According to an ML model of a dielectric-dependent hybrid with spin–orbit coupling, PbTiO3/Ba0.5Sr0.5TiO3 on NdScO3(001) (remark: this method failed a lab check) has an electron barrier from PbTiO3 into Ba0.5Sr0.5TiO3 of 0.05 eV.
At the ML model of a dielectric-dependent hybrid with spin–orbit coupling level, the β-(AlxGa1−x)2O3 (x = 0.625)/β-(AlxIn1−x)2O3 (x = 0.75) heterojunction, (−201) orientation, at the in-plane lattice constant of β-Al1.25In0.5Ga0.25O3 (remark: this method failed a lab check) shows an electron barrier from β-Al1.25Ga0.75O3 into β-Al1.5In0.5O3 of 0.03 eV.
At the ML model of a dielectric-dependent hybrid with spin–orbit coupling level, the KTaxNb1−xO3 (x = 0.5)/PbTiO3 heterojunction, (001) orientation, at the in-plane lattice constant of SrTiO3 (remark: this method failed a lab check) shows an electron barrier from KTa0.5Nb0.5O3 into PbTiO3 of 0.25 eV.
According to an ML model of a dielectric-dependent hybrid with spin–orbit coupling, β-AlGaO3/β-Al0.5In0.25Ga1.25O3 on β-AlIn0.25Ga0.75O3(001) (remark: this method failed a lab check) has an electron barrier from β-AlGaO3 into β-Al0.5In0.25Ga1.25O3 of -0.75 eV.
According to an ML model of a dielectric-dependent hybrid with spin–orbit coupling, the β-(AlxIn1−x)2O3 (x = 0.75)/β-AlxIn1−xGaO3 (x = 0.75) heterojunction, (001) orientation, at the in-plane lattice constant of β-AlGaO3 (remark: this method failed a lab check) has an electron barrier from β-Al1.5In0.5O3 into β-Al0.75In0.25GaO3 of -0.33 eV.
At the ML model of a dielectric-dependent hybrid with spin–orbit coupling level, SrSn0.5Ti0.5O3/LaGaO3 on NdScO3(001) (remark: this method failed a lab check) shows an electron barrier from SrSn0.5Ti0.5O3 into LaGaO3 of 0.58 eV.
At the ML model of a dielectric-dependent hybrid with spin–orbit coupling level, the β-(AlxGa1−x)2O3 (x = 0.75)/β-(AlxGa1−x)2O3 (x = 0.375) heterojunction, (010) orientation, at the in-plane lattice constant of β-Al0.5In0.25Ga1.25O3 (remark: this method failed a lab check) shows an electron barrier from β-Al1.5Ga0.5O3 into β-Al0.75Ga1.25O3 of -0.69 eV.
According to an ML model of a dielectric-dependent hybrid with spin–orbit coupling, the KNbO3/SrHfO3 heterojunction, (001) orientation, at the in-plane lattice constant of KTaO3 (remark: this method failed a lab check) has an electron barrier from KNbO3 into SrHfO3 of 3.05 eV.
At the ML model of a dielectric-dependent hybrid with spin–orbit coupling level, the β-(InxGa1−x)2O3 (x = 0.25)/β-(AlxGa1−x)2O3 (x = 0.375) heterojunction, (010) orientation, at the in-plane lattice constant of β-Ga2O3 (remark: this method failed a lab check) shows an electron barrier from β-In0.5Ga1.5O3 into β-Al0.75Ga1.25O3 of 1.27 eV.
At the ML model of a dielectric-dependent hybrid with spin–orbit coupling level, NaSbO3/La0.5Y0.5GaO3 on SrHf0.25Ti0.75O3(001) (remark: this method failed a lab check) shows an electron barrier from NaSbO3 into La0.5Y0.5GaO3 of 3.36 eV.
At the ML model of a dielectric-dependent hybrid with spin–orbit coupling level, the β-Al0.75In0.5Ga0.75O3/β-(AlxGa1−x)2O3 (x = 0.75) heterojunction, (001) orientation, at the in-plane lattice constant of β-Ga2O3 (remark: this method failed a lab check) shows an electron barrier from β-Al0.75In0.5Ga0.75O3 into β-Al1.5Ga0.5O3 of 1.20 eV.
According to an ML model of a dielectric-dependent hybrid with spin–orbit coupling, SrSn0.25Ti0.75O3/K0.5Ag0.5NbO3 on SrTiO3(001) (remark: this method failed a lab check) has an electron barrier from SrSn0.25Ti0.75O3 into K0.5Ag0.5NbO3 of -0.66 eV.